Machine-learning estimates, not calculations

- tetragonal Mo2B(211)/bct In(001) stack: ML-predicted r²SCAN+rVV10 work of separation (WoS) 2.48 J/m^2
- tetragonal ZnF2(110)/cubic HfPdSn(100) stack: ML-predicted r²SCAN+rVV10 work of separation (WoS) 1.33 J/m^2
- cubic Ca(100)/tetragonal LaOCl(001) stack: ML-predicted r²SCAN+rVV10 (remark: this method failed a lab check: work of separation) work of separation (WoS) 0.47 J/m^2
- P4/mmm NbIr(101) on I4/mmm Y2BiO2(101): ML-predicted r²SCAN+rVV10 work of separation (WoS) 1.97 J/m^2
- NaCl-type PaN(100)/cubic Laves phase YNi2(100) stack: ML-predicted r²SCAN+rVV10 work of separation (WoS) 3.05 J/m^2
- anti-ThCr2Si2-type Gd2BiO2(103)/hexagonal Zr5Si3(10-11) stack: ML-predicted r²SCAN+rVV10 work of separation (WoS) 2.19 J/m^2
- P63/mmc Ti3SiC2(0001) on I-42d CuAlTe2(103): ML-predicted r²SCAN+rVV10 (remark: this method failed a lab check: work of separation) work of separation (WoS) 2.83 J/m^2
- TiN(001) deposited on ZnAl2O4(001): ML-predicted r²SCAN+rVV10 (remark: this method failed a lab check: a work of adhesion's change between two substrates) interfacial cleavage energy 2.35 J/m^2
- Sr(111) deposited on MoB2(10−14): ML-predicted r²SCAN+rVV10 (remark: this method has passed no lab check, and failed one on pairs that react) interfacial cleavage energy 2.22 J/m^2
- face-centered cubic Pb(100)/tetragonal BaSrTi2O6(110) [perovskite (100)] stack: ML-predicted r²SCAN+rVV10 (remark: this method failed a lab check: work of separation) work of separation (WoS) 0.57 J/m^2
- cubic LaPd3(111)/cubic HfB12(111) stack: ML-predicted r²SCAN+rVV10 work of separation (WoS) 3.38 J/m^2
- tetragonal Mo3B2(110)/tetragonal MgH2(100) stack: ML-predicted r²SCAN+rVV10 (remark: this method failed a lab check: work of separation) work of separation (WoS) 2.67 J/m^2
- α-ZnAl2S4(111)/rhombohedral TlBiS2(0001) stack: ML-predicted r²SCAN+rVV10 work of separation (WoS) 0.81 J/m^2
- orthorhombic TaNi3(010)/hexagonal YB2(10-11) stack: ML-predicted r²SCAN+rVV10 work of separation (WoS) 4.1 J/m^2
- W(110) deposited on YSi(111): ML-predicted r²SCAN+rVV10 (remark: this method has passed no lab check, and failed one on pairs that react) interfacial cleavage energy 3.31 J/m^2
- cubic TmAu(100)/tetragonal Ba4As2O(001) stack: ML-predicted r²SCAN+rVV10 (remark: this method failed a lab check: work of separation) work of separation (WoS) 1.27 J/m^2